# Values estimated by a neural network for materials that may not exist

We ran ML-r²SCAN on Li$_{2}$BeSiC$_{2}$ (space group I$\bar{4}$2d) and found that its estimated band-gap energy is 1.43 eV.
We ran ML-r2SCAN+rVV10 on amorphous Sc30Si59H11 at 2.383 g/cm³ (remark: a learned potential made the glass) and found that its formation energy per atom (E$_{form}$) is -0.23 eV per atom.
When Mg2UTe4I (space group C2/m) is calculated with ML-HSE06, the estimated band-gap energy is 1.08 eV.
When a TlHBrI(121) slab (space group Ima2) is calculated with ML-r2SCAN+rVV10, the specific surface energy is 0.19 J/m².
When Y at infinite dilution in fcc Au is calculated with ML-r²SCAN, the enthalpy of solution from the pure element is -2.72 eV.
We ran ML-r²SCAN on the (100) surface of ZrGe (space group Pnma) and found that its work function Φ is 3.35 eV.
We ran ML-r2SCAN+rVV10 on Im-3m Ra(110) on Fm-3m LaTe(100) (remark: this method failed a lab check) and found that its work of separation is 0.62 J/m².
When KGaGeAs2 (space group P-1) is calculated with ML-r2SCAN+rVV10, the incompressibility is 34.2 GPa.
When Nb on Y's site in YNbO4 (space group P2/c) is calculated with ML-HSE06 (remark: further charges may be stable), the trap level E$_{t}$ − E$_{v}$ (+/0) is 3.92 eV.
We ran ML-r2SCAN+rVV10 on HgIn$_{4}$P$_{4}$S (space group I$\bar{4}$) and found that its isotropic average of the lattice thermal conductivity tensor at 300 K without isotopic disorder (phonon Boltzmann equation, r2SCAN meta-GGA) is 4.4 W/mK.
We ran ML-r2SCAN+rVV10 on Cs2NaTaTe4 (space group P42/nnm) and found that its hole mass is 1.03 m_0.
We ran ML-r2SCAN with HSE06's shift on a-Ta$_{0.82}$B$_{0.12}$Si$_{0.06}$O$_{2.35}$ (remark: a learned potential made the glass; this method failed a lab check) and found that its estimated Tauc optical gap is 4.75 eV.